Estimates for ideal, clean interfaces

[estimated r²SCAN+rVV10] I4/mcm CoSn2(100) on Fm-3m HfC(100): interfacial work of separation = 1.47 J/m²
[estimated r²SCAN+rVV10] monoclinic HfZrO4(001) [ferroelectric hafnia (100)]/OsAl2(001) interface: interfacial work of separation = 2.24 J/m²